Estimated by a model fitted to DFT

Pt2Si (112) on SrZnF4 (001); ML-predicted r²SCAN+rVV10 (remark: this method failed a lab check: work of separation); work of separation: 0.5 J/m^2
Pm-3m TiRu(100) on P63/mmc V2GaC(10-10); ML-predicted r²SCAN+rVV10; work of separation: 3.4 J/m^2
C2/m TaSb2(001) on F-43m CdSe(110); ML-predicted r²SCAN+rVV10 (remark: this method failed a lab check: work of separation); work of separation: 1.4 J/m^2
WSi2 (001) on Ni2In3 (10-10); ML-predicted r²SCAN+rVV10; work of separation: 2.8 J/m^2
P42/mnm MoO2(100) on C2/c Cu6Sn5(001); ML-predicted r²SCAN+rVV10; work of separation: 0.8 J/m^2
NaAlF4 (010) on BiNbO4 (010); ML-predicted r²SCAN+rVV10; work of separation: 0.4 J/m^2
MgBr2 (0001) on BAs (110); ML-predicted r²SCAN+rVV10; work of separation: 0.2 J/m^2
MnPt (110) on Ni3Ge (110); ML-predicted r²SCAN+rVV10; work of separation: 3.9 J/m^2
Pa (110) on CuInS2 (101); ML-predicted r²SCAN+rVV10 (remark: this method failed a lab check: work of separation); work of separation: 2.8 J/m^2
PtCoO2 (0001) on ScAl3 (100); ML-predicted r²SCAN+rVV10; work of separation: 6.4 J/m^2
I-42d CaGeN2(001) on I4/mmm XeF2(101); ML-predicted r²SCAN+rVV10; work of separation: 1.3 J/m^2
P6/mmm TaB2(10-11) on I4/mcm Ta2Ni(110); ML-predicted r²SCAN+rVV10; work of separation: 4.9 J/m^2
Cmc21 MoP2(010) on Fm-3m NaF(100); ML-predicted r²SCAN+rVV10 (remark: this method failed a lab check: work of separation); work of separation: 0.2 J/m^2
ErMg (110) on V2B3 (010); ML-predicted r²SCAN+rVV10; work of separation: 3.2 J/m^2
TiSe2 (0001) on HgIn (01-12); ML-predicted r²SCAN+rVV10; work of separation: 0.6 J/m^2
YZn (110) on Al (111); ML-predicted r²SCAN+rVV10; work of separation: 2.2 J/m^2
Cmcm HfGe2(010) on Cmcm BaZnOS(010); ML-predicted r²SCAN+rVV10 (remark: this method failed a lab check: work of separation); work of separation: 1 J/m^2
Nb2Se (001) on TaB2 (10-12); ML-predicted r²SCAN+rVV10; work of separation: 2.1 J/m^2
Yb (100) on YH2 (111); ML-predicted r²SCAN+rVV10; work of separation: 1.3 J/m^2
P-3m1 Mg3Sb2(0001) on F-43m BN(111)A; ML-predicted r²SCAN+rVV10; work of separation: 1.7 J/m^2
CuPN2 (101) on CaS (100); ML-predicted r²SCAN+rVV10; work of separation: 1.3 J/m^2
Mg3NF3 (100) on ZnCr2O4 (100); ML-predicted r²SCAN+rVV10; work of separation: 1.7 J/m^2
Cu3Au (110) on Y3TaO7 (100); ML-predicted r²SCAN+rVV10 (remark: this method failed a lab check: work of separation); work of separation: 1.2 J/m^2
P63/mcm Zr5Si3(0001) on Fm-3m Rh(110); ML-predicted r²SCAN+rVV10; work of separation: 5.8 J/m^2